Estimates, from a fitted model

Columns: ML-estimated band gap [electron-volts]; ML-estimated Debye characteristic temperature [K]; ML-estimated energy of formation [eV/atom]
Cu₁.₆₆Bi₀.₃₄O, 1.43 186 -0.62
CsNaCl₂, 7.88 196 -2.2
GaH₁₀Br₃O₁₄, 4.99 306 -0.62
InAlS₃, 2.85 265 -1.1
SnTe₀.₈Se₀.₂, 0.21 199 -0.32
AsHO3Sn, 3.50 248 -1.3
CrI3O9, 2.32 274 -0.66
BiI2.1Br0.9, 1.92 107 -0.49